Predictions of a model fitted to DFT (not first-principles results):

double-layer Ta2NiSe6 was studied in ML-r2SCAN+rVV10 (remark: this method failed a lab check), where its separation energy per unit area equals 0.336 J/m^2.

Within ML-HSE06 + spin-orbit coupling, the In0.3125Ga0.6875As0.25Sb0.75–AlxGa1−xSb (x = 0.6875) heterointerface, strained to InP (001) (remark: this method failed a lab check) is found to have a CBM of Al0.6875Ga0.3125Sb relative to In0.3125Ga0.6875As0.25Sb0.75 of 0.36 eV.